# Neural-network predictions (not calculations)

With ML-hybrid DFT (HSE06), we obtain for BLiSe<sub>2</sub> [#2] a predicted energy band gap of 2.80 eV.
With ML-r²SCAN+U, we obtain for Lu<sub>2</sub>NiO<sub>9</sub>PW [#227] (remark: without LO-TO splitting) a highest phonon wavenumber at q = 0 (without LO–TO splitting) of 919 1/cm.